Approximate values from a learned model for materials that may not exist (not calculations).

| Formula | Symmetry | Case | Functional | Remark | Result |
|---|---|---|---|---|---|
| SrSc2Te4 | Cmcm | - | ML-r2SCAN+rVV10 | - | hole mass 0.46 m_0 |
| hexagonal InAgO2 | No. 194 | O interstitial (O_i) | ML-r2SCAN with HSE06 band edges | further charges may be stable | E(0/-) - E_VBM 1.54 eV |
| K-ended KMgF3(001) (cubic perovskite type) with a Na(110) overlayer | - | - | ML-r2SCAN+rVV10 with HSE06 band edges | - | Φ_Bn 2.71 eV |
| Na3YF6 | P21/c | - | ML-r2SCAN and HSE06 | - | electronic dielectric constant 1.92 |
| Cr(110) on IrSi(011) (MnP structure) | - | - | ML-r2SCAN+rVV10 | this method failed a lab check | reversible work per unit area to separate the interface into two free surfaces 4.07 J/m2 |
| orthorhombic WSrON2 | No. 26 | (010) surface plane, from the bulk band edges | ML-r2SCAN+U | - | ionisation energy 5.18 eV |
| SrHf3CrN8 | Pc | (010) surface | an ML model of the study of adsorption in HSE06 (starting from r2SCAN's structures) | - | HSE06-calculated oxygen adsorption energy ΔE_O 0.39 eV |
| GaP/AlSb0.75As0.25 heterostructure, strained to InAs0.6875Sb0.3125 (001) | - | - | ML-HSE06 with spin–orbit coupling | this method failed a lab check | valence band offset E_v(GaP) − E_v(AlAs0.25Sb0.75) 0.14 eV |